Values estimated by a neural network for possibly hypothetical materials:

Q: What does ML-r2SCAN+D4 give for the NaSbSe2 (10-11) surface (space group R-3, rhombohedral)?
A: The ionization potential is 4.9 eV.

Q: What does ML-r²SCAN give for the In4CuAsSe4S (001) surface (space group I-4m2, tetragonal)?
A: The ionization potential is 5.5 eV.

Q: What does ML-r²SCAN give for the Y2InGa3Ag10Se13 (100) surface (space group P2_1, monoclinic)?
A: The ionization potential is 5.4 eV.

Task: estimate the ML-r²SCAN result for the Ag2ZnSiO4 (101) surface (space group I-42m, tetragonal).
Answer: ionization potential 5.9 eV

Q: What does ML-r²SCAN give for the Na3Cd2ZnP3 (0001) surface (space group P-62m, hexagonal)?
A: The ionization potential is 2.5 eV.

Task: estimate the ML-r²SCAN result for the Ti2PoO6 (110) surface (space group C2/c, monoclinic).
Answer: ionization potential 6.8 eV

Task: estimate the ML-r2SCAN+rVV10 result for the (100) surface of C12H8MnN10 (space group P-1).
Answer: ionization potential 4.7 eV

Q: What does ML-r2SCAN+rVV10 give for the C10H12Br6N4O (100) surface (space group Fdd2, orthorhombic)?
A: The ionization potential is 6.0 eV.

Task: estimate the ML-r²SCAN result for the (101) surface of Na2UMo2O10 (space group P212121).
Answer: ionization potential 7.1 eV

Q: What does ML-r²SCAN give for the (10-10) surface of MoS3 (space group P63cm)?
A: The ionization potential is 5.4 eV.

Q: What does ML-r2SCAN+rVV10 give for the CrPaBr8 (101) surface (space group Pnma, orthorhombic)?
A: The ionization potential is 7.0 eV.

Task: estimate the ML-r²SCAN result for the TmHO (10-14) surface (space group R-3m, rhombohedral) (remark: 4f levels left out).
Answer: ionization potential 5.5 eV

Q: What does ML-r2SCAN+rVV10 give for the Ti2Fe4SnSi (201) surface (space group P4/mmm, tetragonal)?
A: The ionization potential is 4.2 eV.

Q: What does ML-r²SCAN give for the (100) surface of KNb3Mo2O14 (space group Imm2)?
A: The ionization potential is 6.7 eV.

Task: estimate the ML-r2SCAN+rVV10 result for the Ge(SeO3)2 (100) surface (space group Pa-3, cubic).
Answer: ionization potential 7.6 eV

Task: estimate the ML-r²SCAN result for the YO2 (001) surface (space group C2, monoclinic).
Answer: ionization potential 5.6 eV